Output of a DFT surrogate for possibly hypothetical materials

Compound & Symmetry & Case & Method & Remark & Result \\
\hline
SrCa$_4$P$_8$ & C2/m, no. 12 & point defect $\mathrm{N_{P}}$, under the most favorable growth conditions for the defect & ML-r2SCAN with HSE06 band edges & further charges may be stable & formation energy for E$_F$ in the middle of the band gap 1.4 eV \\
In3GaSb4 & P-43m & interstitial In, in the growth that favours it most & ML-r2SCAN+rVV10 with HSE06 band edges & further charges may be stable & formation energy for E$_F$ in the middle of the band gap 1.5 eV \\
Cd$_6$Zn$_3$Sn$_3$Se$_4$S$_8$ & Cm, no. 8 & point defect $\mathrm{Va_{S}}$, under the most favorable growth conditions for the defect & ML-r2SCAN with HSE06 band edges & further charges may be stable & formation energy for E$_F$ in the middle of the band gap 1.5 eV \\
Sc$_2$GeO$_5$ & Cmcm, no. 63 & point defect $\mathrm{Ge_{Sc}}$, under the most favorable growth conditions for the defect & ML-r2SCAN with HSE06 band edges & further charges may be stable & formation energy for E$_F$ in the middle of the band gap -0.1 eV \\
Cu2MgSiTe3S & Cm & Tb on Mg's site, in the growth that favours it most & ML-r2SCAN+rVV10 with HSE06 band edges & further charges may be stable & formation energy for E$_F$ in the middle of the band gap 1.9 eV \\
NaGaSe$_2$ & Pna2$_1$, no. 33 & point defect $\mathrm{Va_{Ga}}$, under the most favorable growth conditions for the defect & ML-r2SCAN+rVV10 with HSE06 band edges & further charges may be stable & formation energy for E$_F$ in the middle of the band gap 1.9 eV \\
Gd$_4$ZnAu$_2$O$_{10}$ & Pbcn, no. 60 & point defect $\mathrm{Va_{Au}}$, under the most favorable growth conditions for the defect & ML-r2SCAN with HSE06 band edges & further charges may be stable & formation energy for E$_F$ in the middle of the band gap 3.1 eV \\
Ag$_8$Ga$_7$SbSe$_8$S$_8$ & P1, no. 1 & point defect $\mathrm{Va_{Sb}}$, under the most favorable growth conditions for the defect & ML-r2SCAN with HSE06 band edges & further charges may be stable & formation energy for E$_F$ in the middle of the band gap 0.9 eV \\
BaCuScS$_3$ & Cmcm, no. 63 & point defect $\mathrm{Si_{Sc}}$, under the most favorable growth conditions for the defect & ML-r2SCAN with HSE06 band edges & further charges may be stable & formation energy for E$_F$ in the middle of the band gap 1.2 eV \\
platinum disulfide & R$\bar{3}$m, no. 166 & point defect $\mathrm{O_{S}}$, under the most favorable growth conditions for the defect & ML-r2SCAN+rVV10 with HSE06 band edges & further charges may be stable & formation energy for E$_F$ in the middle of the band gap 1.1 eV \\
HgZn$_2$Se$_3$ & Cc, no. 9 & point defect $\mathrm{Li_{Hg}}$, under the most favorable growth conditions for the defect & ML-r2SCAN+rVV10 with HSE06 band edges & further charges may be stable & formation energy for E$_F$ in the middle of the band gap 0.1 eV \\
calcium strontium orthosilicate & Cc, no. 9 & point defect $\mathrm{Li_{Sr}}$ & an ML model of the study of a defect (r2SCAN, against HSE06's band edges) & further charges may be stable & defect formation energy for a midgap Fermi level, minimized over the allowed atomic chemical potentials 0.3 eV \\
Ba$_4$Sr$_6$Zn$_5$N$_{10}$ & Amm2, no. 38 & point defect $\mathrm{Si_{N}}$, under the most favorable growth conditions for the defect & ML-r2SCAN with HSE06 band edges & further charges may be stable & formation energy for E$_F$ in the middle of the band gap 4.3 eV \\
sillenite bismuth silicon oxide & - & point defect $\mathrm{C_{O}}$, under the most favorable growth conditions for the defect & ML-r2SCAN with HSE06 band edges & further charges may be stable & formation energy for E$_F$ in the middle of the band gap 4.0 eV \\
BaHgGeSe$_4$ & Ama2, no. 40 & point defect $\mathrm{K_{Ba}}$, under the most favorable growth conditions for the defect & ML-r2SCAN with HSE06 band edges & further charges may be stable & formation energy for E$_F$ in the middle of the band gap 0.1 eV \\
gallium arsenide & F$\bar{4}$3m, no. 216 & point defect $\mathrm{P_{As}}$ & an ML model of the study of a defect (r2SCAN, against HSE06's band edges) & further charges may be stable & defect formation energy for a midgap Fermi level, minimized over the allowed atomic chemical potentials 0.0 eV \\
Ba$_2$HOI & Cmme, no. 67 & point defect $\mathrm{Va_{H}}$, under the most favorable growth conditions for the defect & ML-r2SCAN with HSE06 band edges & further charges may be stable & formation energy for E$_F$ in the middle of the band gap -0.4 eV \\
Li$_2$TaNbO$_6$ & R3, no. 146 & point defect $\mathrm{Ga_{Li}}$, under the most favorable growth conditions for the defect & ML-r2SCAN with HSE06 band edges & further charges may be stable & formation energy for E$_F$ in the middle of the band gap -1.7 eV \\
YBS$_3$O$_{12}$ & C2/c, no. 15 & point defect $\mathrm{F_{O}}$, under the most favorable growth conditions for the defect & ML-r2SCAN with HSE06 band edges & further charges may be stable & formation energy for E$_F$ in the middle of the band gap 1.3 eV \\
ZnO & P63mc & K on Zn's site & an ML model of the study of a defect (r2SCAN, against HSE06's band edges, with one trapped carrier's self-interaction removed) & further charges may be stable & defect formation energy for a midgap Fermi level, minimized over the allowed atomic chemical potentials 2.5 eV \\
Cs$_2$MgZnAs$_2$ & Ibam, no. 72 & point defect $\mathrm{Mg_{i}}$, under the most favorable growth conditions for the defect & ML-r2SCAN+rVV10 with HSE06 band edges & further charges may be stable & formation energy for E$_F$ in the middle of the band gap 2.4 eV \\
CaAgAsS$_3$ & P2$_1$3, no. 198 & point defect $\mathrm{C_{As}}$ & an ML model of the study of a defect (r2SCAN+rVV10, against HSE06's band edges, with one trapped carrier's self-interaction removed) & further charges may be stable & defect formation energy for a midgap Fermi level, minimized over the allowed atomic chemical potentials 2.4 eV \\
Ca$_2$SnGeN$_4$ & Pmn2$_1$, no. 31 & point defect $\mathrm{Sr_{Ca}}$, under the most favorable growth conditions for the defect & ML-r2SCAN with HSE06 band edges & further charges may be stable & formation energy for E$_F$ in the middle of the band gap 0.3 eV \\
Ag3Cu3P2S8 & P1 & interstitial Pt & an ML model of the study of a defect (r2SCAN, against HSE06's band edges) & further charges may be stable & defect formation energy for a midgap Fermi level, minimized over the allowed atomic chemical potentials 2.4 eV \\
actinium chloride & P6$_3$/m, no. 176 & point defect $\mathrm{H_{i}}$, under the most favorable growth conditions for the defect & ML-r2SCAN+rVV10 with HSE06 band edges & further charges may be stable & formation energy for E$_F$ in the middle of the band gap 2.1 eV \\
SrGeS$_3$ & Pnma, no. 62 & point defect $\mathrm{Ge_{Sr}}$, under the most favorable growth conditions for the defect & ML-r2SCAN with HSE06 band edges & further charges may be stable & formation energy for E$_F$ in the middle of the band gap 0.8 eV \\
silica & P3$_1$21, no. 152 & point defect $\mathrm{H_{i}}$ & an ML model of the study of a defect (r2SCAN, against HSE06's band edges) & further charges may be stable & defect formation energy for a midgap Fermi level, minimized over the allowed atomic chemical potentials 1.9 eV \\
ordered AlSb0.5As0.5 & I-42d, no. 122 & Bi substitutional on Al & an ML model of the study of a defect (r2SCAN+rVV10, against HSE06's band edges) & further charges may be stable & defect formation energy for a midgap Fermi level, minimized over the allowed atomic chemical potentials 1.8 eV \\
CsTbBe2Cd2HgSe7 & R3 & Se on Cs's site, in the growth that favours it most & ML-r2SCAN+rVV10 with HSE06 band edges & further charges may be stable & formation energy for E$_F$ in the middle of the band gap 1.3 eV \\
Sr3CaO4 & Cmmm & interstitial O, in the growth that favours it most & ML-r2SCAN with HSE06 band edges & further charges may be stable & formation energy for E$_F$ in the middle of the band gap 1.5 eV \\
silver bismuth selenide & R$\bar{3}$m, no. 166 & point defect $\mathrm{Va_{Ag}}$, under the most favorable growth conditions for the defect & ML-r2SCAN with HSE06 band edges & further charges may be stable & formation energy for E$_F$ in the middle of the band gap -0.2 eV \\
C$_{36}$H$_{34}$N$_2$NiO$_6$ & P$\bar{1}$, no. 2 & point defect $\mathrm{O_{i}}$, under the most favorable growth conditions for the defect & ML-r2SCAN with HSE06 band edges & further charges may be stable & formation energy for E$_F$ in the middle of the band gap 1.8 eV \\